Estimates for ideal, clean interfaces

Task: estimate the ML-r2SCAN+rVV10 result for P-3m1 TiTe2(0001) on Pm-3m TmMg(100).
Answer: work of separation 1.95 J/m²

Task: estimate the ML-r2SCAN+rVV10 result for I4_1/amd GdVO4(110) deposited on P-62m NaO(0001).
Answer: work of separation 1.01 J/m²

Task: estimate the ML-r2SCAN+rVV10 result for P-6m2 NbN(10-10) deposited on P6_3/mmc NbSe2(0001).
Answer: work of separation 0.64 J/m²

Q: What does ML-r2SCAN+rVV10 give for I4_1/amd Mo2N(100) deposited on P4mm PbTiO3(210) (remark: this method failed a lab check: work of separation)?
A: The work of separation is 2.1 J/m².